ML-r2SCAN+rVV10 gives amorphous La80Ta20 oxide (remark: a learned potential made the glass) a formation energy of -3.6 eV/atom.